Surrogate-model predictions

formula  symmetry  case  method  remark  result
bulk 2H-MoS2  -  Cr interstitial immediately neighbouring Ta substituting for Mo  ML-predicted HSE06  -  binding energy (positive if they attract) (between neutral defects) 1.89 eV
hexagonal La2O3  P-3m1  1NN complex of Nb substituting for La with Ni at a site normally held by La  ML-predicted HSE06  shallow levels aren't counted  thermodynamic charge transition level (+3/+2) from the valence band 0.76 eV
fluorite CeO2  -  Zn_Ce substitutional defect as a nearest neighbour of one Ga atom in place of a host Ce atom  estimated HSE06  shallow levels aren't counted  +1/0 ionization level above the VBM 0.8 eV
wurtzite BeO  -  vacancy-mediated Cl_O (V_O partner) carrying total charge +3  estimated HSE06  -  migration barrier 2.63 eV
cubic BN  -  zirconium on the boron site next to the nitrogen vacancy  surrogate HSE06  shallow levels aren't counted  -1/-2 level, VBM-referenced 5.23 eV
wurtzite GaN  P63mc  substitutional Se on the N site adjacent to interstitial Ga  ML-estimated HSE06  shallow levels aren't counted  CBM-referenced depth of ε(+4/+2) 1.7 eV
tetragonal SrTiO3  I4/mcm  nearest-neighbor pair of W replacing a Ti atom and C on the Ti site  ML-estimated HSE06  shallow levels aren't counted  +1/0 charge-state transition energy above the VBM 3.29 eV
GaSb  F-43m  Au interstitial with charge +1, zinc-blende  ML-estimated HSE06  -  migration barrier 0.32 eV